compound & theory & contact potential [eV] \\
\hline
V$_{2}$AlC(0001)/TiB(001) & ML-r2SCAN+rVV10 & 1.12 \\
ZrTe(10$\bar{1}$0)/TaSi$_{2}$(0001), coincidence cell 2 & ML-r2SCAN+rVV10 & 0.37 \\
P63/mmc CrSb(10-10) on P42/mnm V8N(100) & ML-r2SCAN+rVV10 & 0.06 \\
ErMg(110)/HgPo(110) & ML-r2SCAN+rVV10 & -0.91 \\
SmRh(100)/TiH$_{2}$(101) & ML-r2SCAN+rVV10 & 0.08 \\
Al(111)/Hf$_{2}$W(211) [I4/mcm] & ML-r2SCAN+rVV10 & 0.18 \\
AuSn$_{4}$(001)/NbC(100) & ML-r2SCAN+rVV10 & 0.64 \\
Fm-3m ThN(100) on P21/m MoTe2(001) & ML-r2SCAN+rVV10 & -2.32 \\
YPt$_{2}$(111)/Cu(111) & ML-r2SCAN+rVV10 & -0.54 \\
TiB(001)/PtSn(10$\bar{1}$0) & ML-r2SCAN+rVV10 & -0.74 \\
Pm-3m CoAl(110) on Fm-3m NdSe(100) & ML-r2SCAN+rVV10 & 2.47 \\
Al(111)/Ta(111) & ML-r2SCAN+rVV10 & 0.18 \\
Pd$_{5}$B$_{2}$(201)/Fe$_{4}$N(110) & ML-r2SCAN+rVV10 & 0.90 \\
Fm-3m Al(111) on Fm-3m ThN(100) & ML-r2SCAN+rVV10 & 1.75 \\
Ti$_{2}$InN(0001)/Nb$_{6}$C$_{5}$(11$\bar{1}$) & ML-r2SCAN+rVV10 & 1.06 \\
HfH$_{2}$(101)/Ba$_{3}$SnO(111) & ML-r2SCAN+rVV10 & 1.11 \\